{"compound": "Fm-3m Pd(100) on Pbam PbZrO3(001)", "method": "ML-r2SCAN+rVV10 with HSE06 band edges", "remark": "this method failed a lab check", "φBn [eV]": 1.75}
{"compound": "Ti2AlN(0001) [P63/mmc] on a B6O(10-11) [R-3m] substrate, lattice match 2", "method": "ML-r2SCAN+rVV10 with HSE06 band edges", "remark": "this method failed a lab check", "φBn [eV]": 0.95}
{"compound": "Ccce AuSn4(001) on Fd-3m C(111), fit 2", "method": "ML-r2SCAN+rVV10 with HSE06 band edges", "remark": "this method failed a lab check", "φBn [eV]": 4.20}
{"compound": "LaPd3(110) [Pm-3m] on a MnF2(101) [P42/mnm] substrate", "method": "ML-r2SCAN+rVV10 with HSE06 band edges", "remark": "this method failed a lab check", "φBn [eV]": 1.98}
{"compound": "TmAu(110) [Pm-3m] on a BaZnOS(001) [Cmcm] substrate", "method": "ML-r2SCAN+rVV10 with HSE06 band edges", "remark": "this method failed a lab check; 4f levels left out", "φBn [eV]": 0.82}
{"compound": "Fm-3m NdSb(100) on Pmn21 AgCu2PS4(110)", "method": "ML-r2SCAN+rVV10 with HSE06 band edges", "remark": "this method failed a lab check; 4f levels left out", "φBn [eV]": 1.10}
{"compound": "Mg(0001) [P63/mmc] on an YPtSb(110) [F-43m] substrate", "method": "ML-r2SCAN+rVV10 with HSE06 band edges", "remark": "this method failed a lab check", "φBn [eV]": 0.63}
{"compound": "TiSi2(021) [Cmcm] on a Sr2Ge(001) [Pnma] substrate", "method": "ML-r2SCAN+rVV10 with HSE06 band edges", "remark": "this method failed a lab check", "φBn [eV]": 0.41}
{"compound": "TiC(100) [Fm-3m] on an InGaN2(010) [Pmc21] [wurtzite (10-10)] substrate", "method": "ML-r2SCAN+rVV10 with HSE06 band edges", "remark": "this method failed a lab check", "φBn [eV]": 0.06}
{"compound": "Ti2O3(11-20) [R-3c] on a ZnGa2O4(100) [Fd-3m] substrate", "method": "ML-r2SCAN+rVV10 with HSE06 band edges", "remark": "this method failed a lab check", "φBn [eV]": 0.48}
{"compound": "TaN(11-20) [P-62m] on a MgCN2(01-12) [R-3m] substrate", "method": "ML-r2SCAN+rVV10 with HSE06 band edges", "remark": "this method failed a lab check", "φBn [eV]": 3.83}
{"compound": "C2/m Ni3Sn4(100) on Pnnm CaCl2(100)", "method": "ML-r2SCAN+rVV10 with HSE06 band edges", "remark": "this method failed a lab check", "φBn [eV]": 2.96}
{"compound": "NbN(100) [Fm-3m] on a BeS(110) [F-43m] substrate", "method": "ML-r2SCAN+rVV10 with HSE06 band edges", "remark": "this method failed a lab check", "φBn [eV]": 1.34}
{"compound": "Im-3m Mo(110) on P21/m HfSe3(001)", "method": "ML-r2SCAN+rVV10 with HSE06 band edges", "remark": "this method failed a lab check", "φBn [eV]": 0.02}
{"compound": "TaSi2(0001) [P6422] on a MoTe2(0001) [P63/mmc] substrate, lattice match 2", "method": "ML-r2SCAN+rVV10 with HSE06 band edges", "remark": "this method failed a lab check", "φBn [eV]": 0.32}
{"compound": "ZrSi2(010) [Cmcm] on a SnSe2(0001) [P-3m1] substrate", "method": "ML-r2SCAN+rVV10 with HSE06 band edges", "remark": "this method failed a lab check", "φBn [eV]": 0.15}